Surrogate-model predictions

- Cu2O (space group Pn-3m), Cl on O's site next to interstitial N: estimated HSE06 hybrid DFT pairing energy (positive = bound) for neutral defects 1.19 eV
- tetragonal ZrO2 (space group No. 137), migration of the Ga_Zr–Vac_Zr pair, q=-5: ML-predicted HSE06 hybrid DFT migration barrier 2.8 eV
- bixbyite In2O3, Na substitutional on In neighboring a Te substitutional on O (Na_In–Te_O): ML-predicted HSE06 hybrid DFT (remark: shallow levels aren't counted) trap level Et − Ev (+4/+2) 1.11 eV
- diamond cubic Si (space group Fd-3m), Ag on Si's site next to interstitial Li: ML-predicted HSE06 hybrid DFT pairing energy (positive = bound) for (Ag_Si-Li_i)^-2 formed from Ag_Si^-2 + Li_i^+1 + e⁻ 1.22 eV
- monoclinic ZrHfO4 (space group No. 7), As substitutional on O neighboring a Ga substitutional on Hf (As_O–Ga_Hf), ordered alloy: ML-HSE06 hybrid DFT pairing energy (positive = bound) for (As_O-Ga_Hf)^+4 formed from As_O^+5 + Ga_Hf^-1 2.86 eV
- wurtzite ZnO (space group P63mc), Ag on Zn's site next to Be on Zn's site: ML-predicted HSE06 hybrid DFT pairing energy (positive = bound) for (Ag_Zn-Be_Zn)^0 formed from Ag_Zn^0 + Be_Zn^0 0.32 eV
- CdTe, Mo substitutional on Cd neighboring a K interstitial (Mo_Cd–K_i): surrogate HSE06 hybrid DFT (remark: shallow levels aren't counted) trap level Et − Ev (+2/+1) 0.41 eV
- zircon-type ZrSiO4, F substitutional on O neighboring a Mg substitutional on Si (F_O–Mg_Si): ML-HSE06 hybrid DFT pairing energy (positive = bound) for (F_O-Mg_Si)^+2 formed from F_O^+1 + Mg_Si^+1 0.93 eV
- GaSb, migration of the W_Ga–Vac_Ga pair, q=0: ML-r2SCAN meta-GGA migration barrier 1.93 eV
- alpha-quartz SiO2 (space group P3221), Ge on Si's site next to Nb on Si's site: surrogate HSE06 hybrid DFT pairing energy (positive = bound) for (Ge_Si-Nb_Si)^0 formed from Ge_Si^0 + Nb_Si^0 0.11 eV
- hexagonal La2O3 (space group No. 164), interstitial Pd diffusion, q=+4: ML-predicted HSE06 hybrid DFT migration barrier 1.56 eV
- Ge, Li interstitial neighboring a Na interstitial (Li_i–Na_i): estimated HSE06 hybrid DFT pairing energy (positive = bound) for EF at midgap -0.2 eV
- h-BN (space group P63/mmc), B on N's site next to P on B's site: ML-predicted HSE06 hybrid DFT (remark: shallow levels aren't counted) trap level Et − Ev (+2/+1) 0.7 eV
- cubic Y2O3, F substitutional on O neighboring a Mn interstitial (F_O–Mn_i): ML-estimated HSE06 hybrid DFT pairing energy (positive = bound) for (F_O-Mn_i)^+4 formed from F_O^+1 + Mn_i^+3 -0.86 eV
- hexagonal GeO2, Al substitutional on Ge neighboring a S substitutional on O (Al_Ge–S_O): estimated HSE06 hybrid DFT pairing energy (positive = bound) for (Al_Ge-S_O)^0 formed from Al_Ge^-1 + S_O^+1 1.32 eV
- GaN, Cl substitutional on N neighboring a Ga-on-N antisite defect (Cl_N–Ga_N): ML-estimated HSE06 hybrid DFT (remark: shallow levels aren't counted) trap level Et − Ev (+3/+2) 0.92 eV
- monoclinic HfO2 (space group No. 14), In substitutional on Hf neighboring a vacant Hf site (In_Hf–Vac_Hf): ML-estimated HSE06 hybrid DFT (remark: shallow levels aren't counted) trap level Et − Ev (+1/0) 0.66 eV
- GaP, Cd substitutional on Ga neighboring an In substitutional on Ga (Cd_Ga–In_Ga): estimated HSE06 hybrid DFT pairing energy (positive = bound) for (Cd_Ga-In_Ga)^-1 formed from Cd_Ga^-1 + In_Ga^0 -0.01 eV
- β-Si3N4 (space group No. 176), interstitial Be diffusion, q=0: surrogate r2SCAN meta-GGA migration barrier 0.63 eV
- rutile TiO2 (space group No. 136), As substitutional on Ti neighboring a Cu interstitial (As_Ti–Cu_i): ML-HSE06 hybrid DFT pairing energy (positive = bound) for neutral defects 0.91 eV
- GaAs, C substitutional on As neighboring a H interstitial (C_As–H_i): ML-predicted HSE06 hybrid DFT pairing energy (positive = bound) for (C_As-H_i)^0 formed from C_As^-1 + H_i^+1 1.36 eV
- β-Ga2O3 (space group No. 12), Li substitutional on Ga neighboring a Nb substitutional on Ga (Li_Ga–Nb_Ga): surrogate HSE06 hybrid DFT pairing energy (positive = bound) for (Li_Ga-Nb_Ga)^+1 formed from Li_Ga^-1 + Nb_Ga^+2 1.38 eV
- 3C-SiC (space group No. 216), Mg substitutional on C neighboring an O substitutional on Si (Mg_C–O_Si): estimated HSE06 hybrid DFT pairing energy (positive = bound) for (Mg_C-O_Si)^0 formed from Mg_C^-1 + O_Si^+1 4.46 eV
- rutile SnO2, C substitutional on O neighboring a Hf substitutional on Sn (C_O–Hf_Sn): ML-estimated HSE06 hybrid DFT pairing energy (positive = bound) for neutral defects -0.02 eV